Estimated by a model fitted to DFT

Crystal & Method & Remark & Result \\
\hline
Fm-3m Cs$_{2}$PbCl$_{6}$(111)/R-3m Cs$_{2}$O(0001) interface & ML-r2SCAN+rVV10 & - & interface separation energy 0.58 J m⁻² \\
C2/m CoGe(100) on Pnnm Bi2O2S(021) & ML-r2SCAN+rVV10 & this method failed a lab check: work of separation & interface separation energy 1 J m⁻² \\
I-42d AgInTe$_{2}$(001)/Fm-3m MgO(100) interface & ML-r2SCAN+rVV10 & - & interface separation energy 0.3 J m⁻² \\
Cmcm NbB(111)/Pm-3m VTc(110) interface & ML-r2SCAN+rVV10 & - & interface separation energy 5.09 J m⁻² \\
P6$_{3}$/mmc Ta$_{2}$GaC(0001)/Pm-3m VIr$_{3}$(100) interface & ML-r2SCAN+rVV10 & - & interface separation energy 6.77 J m⁻² \\
I-42m V$_{3}$S(110)/I4/m Ti$_{4}$O$_{5}$(001) interface & ML-r2SCAN+rVV10 & - & interface separation energy 2.36 J m⁻² \\
R-3m PdCoO$_{2}$(01-15)/Pm-3m LiTl(111) interface & ML-r2SCAN+rVV10 & - & interface separation energy 2.62 J m⁻² \\
P4$_{2}$/ncm AuBr(001)/P6$_{3}$mc CdSe(10-10) interface & ML-r2SCAN+rVV10 & - & interface separation energy 0.23 J m⁻² \\
Pm-3m MgAg(100) on I4/mmm In(001) & ML-r2SCAN+rVV10 & - & interface separation energy 1.85 J m⁻² \\
Ce(001) on a TaN-terminated Ta$_{2}$N(−12−11) substrate & ML-r2SCAN+rVV10 & this method has passed no lab check, and failed one on pairs that react & work of interfacial separation per unit area 2.85 J m⁻² \\
Pm-3m Sc$_{3}$InN(110)/Fm-3m BaF$_{2}$(110) interface & ML-r2SCAN+rVV10 & this method failed a lab check: work of separation & interface separation energy 1.63 J m⁻² \\
P4$_{2}$/mnm MgF$_{2}$(110)/Cccm SrGa$_{2}$Te$_{4}$(110) interface & ML-r2SCAN+rVV10 & - & interface separation energy 0.57 J m⁻² \\
P6$_{3}$/mmc Hf(10-11)/C2/m NbSb$_{2}$(10-1) interface & ML-r2SCAN+rVV10 & - & interface separation energy 2.56 J m⁻² \\
Fd-3m LaMg$_{2}$(100)/Fm-3m TiN(100) interface & ML-r2SCAN+rVV10 & - & interface separation energy 1.82 J m⁻² \\
TiAl(101) on a Zr-terminated Zr$_{2}$SnC(0001) substrate & ML-r2SCAN+rVV10 & this method has passed no lab check, and failed one on pairs that react & work of interfacial separation per unit area 3.63 J m⁻² \\
Fm-3m Pd(111)/Fd-3m MgCu$_{2}$(100) interface & ML-r2SCAN+rVV10 & - & interface separation energy 3.45 J m⁻² \\